Estimated by a model fitted to DFT

When hexagonal chromium aluminum carbide (10-10) on top of hexagonal magnesium(0001) is calculated with ML-predicted r2SCAN+rVV10, the interfacial work of separation is 1.79 J/m^2.

We ran ML-predicted r2SCAN+rVV10 on cubic lanthanum monotelluride (100) on top of bcc molybdenum(100) and found that its interfacial work of separation is 2.55 J/m^2.

We ran ML-predicted r2SCAN+rVV10 on rhombohedral Ba3As2O8(01-12) on top of cubic zinc selenide (110) and found that its interfacial work of separation is 0.87 J/m^2.

We ran ML-predicted r2SCAN+rVV10 on trigonal Hf2N2S(0001) on top of cubic lithium telluride (110) and found that its interfacial work of separation is 0.67 J/m^2.